Values estimated by a neural network for real and hypothetical materials

We ran ML-r2SCAN with HSE06 band edges on V<sub>3</sub>Ge/aluminum arsenide (001) (remark: this method failed a lab check) and found that its Schottky barrier to the conduction band is 0.91 eV.
When dititanium nitride/aluminum antimonide (110) is calculated with ML-r2SCAN with HSE06 band edges (remark: this method failed a lab check), the Schottky barrier to the conduction band is 0.94 eV.
We ran ML-r2SCAN with HSE06 band edges on Hf<sub>4</sub>CuSi<sub>4</sub>/aluminum nitride (000-1) (remark: this method failed a lab check) and found that its Schottky barrier to the conduction band is 2.29 eV.
We ran ML-r2SCAN with HSE06 band edges on lanthanum monotelluride/InGaP<sub>2</sub>(001) (remark: this method failed a lab check) and found that its Schottky barrier to the conduction band is 0.74 eV.
When yttrium monoselenide/AlGaN<sub>2</sub>(10-10) is calculated with ML-r2SCAN with HSE06 band edges (remark: this method failed a lab check), the Schottky barrier to the conduction band is 1.63 eV.
We ran ML-r2SCAN with HSE06 band edges on TaNi<sub>2</sub>/SiGe(110) (remark: this method failed a lab check) and found that its Schottky barrier to the conduction band is 0.65 eV.
We ran ML-r2SCAN with HSE06 band edges on niobium dihydride/InGaP<sub>2</sub>(001) (remark: this method failed a lab check) and found that its Schottky barrier to the conduction band is 0.75 eV.
We ran ML-r2SCAN with HSE06 band edges on PdSn<sub>4</sub>/germanium(111) (remark: this method failed a lab check) and found that its Schottky barrier to the conduction band is 0.68 eV.
When Pd2B on 6H-SiC(0001) is calculated with ML-r2SCAN with HSE06 band edges (remark: this method failed a lab check), the Schottky barrier to the conduction band is 1.32 eV.
When purple plague/InGaP<sub>2</sub>(110) is calculated with ML-r2SCAN with HSE06 band edges (remark: this method failed a lab check), the Schottky barrier to the conduction band is 0.89 eV.
When ScPd<sub>3</sub>/diamond(111) is calculated with ML-r2SCAN with HSE06 band edges (remark: this method failed a lab check), the Schottky barrier to the conduction band is 4.15 eV.
When VAu2 on BAs(110) is calculated with ML-r2SCAN with HSE06 band edges (remark: this method failed a lab check), the Schottky barrier to the conduction band is 1.44 eV.
We ran ML-r2SCAN with HSE06 band edges on ZrW<sub>2</sub>/InAlP<sub>2</sub>(110) (remark: this method failed a lab check) and found that its Schottky barrier to the conduction band is 0.90 eV.
We ran ML-r2SCAN with HSE06 band edges on CoIn<sub>2</sub>/indium arsenide (001) (remark: this method failed a lab check) and found that its Schottky barrier to the conduction band is -0.35 eV.
When LaPd<sub>3</sub>/gallium nitride (10-10) is calculated with ML-r2SCAN with HSE06 band edges (remark: this method failed a lab check), the Schottky barrier to the conduction band is 1.10 eV.
When MoRh<sub>3</sub>/gallium arsenide (001) is calculated with ML-r2SCAN with HSE06 band edges (remark: this method failed a lab check), the Schottky barrier to the conduction band is 0.69 eV.
When LaPd<sub>3</sub>/Ga<sub>2</sub>AsP(001) is calculated with ML-r2SCAN with HSE06 band edges (remark: this method failed a lab check), the Schottky barrier to the conduction band is 1.05 eV.
We ran ML-r2SCAN with HSE06 band edges on hafnium disilicide/germanium(110) (remark: this method failed a lab check) and found that its Schottky barrier to the conduction band is 0.52 eV.
We ran ML-r2SCAN with HSE06 band edges on ZrGa/germanium(111) (remark: this method failed a lab check) and found that its Schottky barrier to the conduction band is 0.50 eV.
When ErPt<sub>2</sub>/Ga<sub>2</sub>AsSb(001) is calculated with ML-r2SCAN with HSE06 band edges (remark: this method failed a lab check; 4f levels left out), the Schottky barrier to the conduction band is -0.02 eV.
We ran ML-r2SCAN with HSE06 band edges on rhodium dioxide/InGaAs<sub>2</sub>(001) (remark: this method failed a lab check) and found that its Schottky barrier to the conduction band is 0.29 eV.
When NiZn/silicon(111), with Ir segregation is calculated with ML-r2SCAN with HSE06 band edges (remark: this method failed a lab check), the Schottky barrier to the conduction band is 0.56 eV.
When Sc2Pt on Ge(110) is calculated with ML-r2SCAN with HSE06 band edges (remark: this method failed a lab check), the Schottky barrier to the conduction band is 0.45 eV.
We ran ML-r2SCAN with HSE06 band edges on Cr3Ge on SiGe(110) (remark: this method failed a lab check) and found that its Schottky barrier to the conduction band is 0.64 eV.
We ran ML-r2SCAN with HSE06 band edges on palladium diarsenide/SiGe(110) (remark: this method failed a lab check) and found that its Schottky barrier to the conduction band is 0.75 eV.
We ran ML-r2SCAN with HSE06 band edges on ScIn3 on 4H-SiC(0001) (remark: this method failed a lab check) and found that its Schottky barrier to the conduction band is 1.23 eV.
We ran ML-r2SCAN with HSE06 band edges on PdCu<sub>3</sub>/cadmium selenide (10-10) (remark: this method failed a lab check) and found that its Schottky barrier to the conduction band is 0.03 eV.
When vanadium diantimonide/cadmium sulfide (0001) is calculated with ML-r2SCAN with HSE06 band edges (remark: this method failed a lab check), the Schottky barrier to the conduction band is 0.22 eV.
We ran ML-r2SCAN with HSE06 band edges on La<sub>4</sub>Rh<sub>3</sub>/Ga<sub>2</sub>AsSb(001) (remark: this method failed a lab check) and found that its Schottky barrier to the conduction band is -0.20 eV.
When Ir<sub>2</sub>Si/H-terminated diamond(001) is calculated with ML-r2SCAN with HSE06 band edges (remark: this method failed a lab check), the Schottky barrier to the conduction band is 4.91 eV.
We ran ML-r2SCAN with HSE06 band edges on Mo3Os on 4H-SiC(000-1) (remark: this method failed a lab check) and found that its Schottky barrier to the conduction band is 1.25 eV.
We ran ML-r2SCAN with HSE06 band edges on zirconium tritelluride/germanium(001) (remark: this method failed a lab check) and found that its Schottky barrier to the conduction band is 0.48 eV.